Estimated by a model fitted to DFT

1. m-HfO2, Mn_Hf–Nb_Hf: ML-hybrid DFT (HSE06) (remark: shallow levels aren't counted) transition level above valence band (-3/-4) 5.39 eV